# ML estimates for real and hypothetical materials (not calculations)

ML-HSE06 + SOC run on interface of GaP with AlP₀.₃₇₅As₀.₆₂₅ on a (110) Ge substrate (remark: this method failed a lab check) finished: electron barrier from the first layer into the second = -0.1 eV
ML-r2SCAN+rVV10 run on Au (001) coating on B-ended aluminium diboride-structured AlB₂ (0001) (remark: this method failed a lab check) finished: work of separation = 2.5 J/m²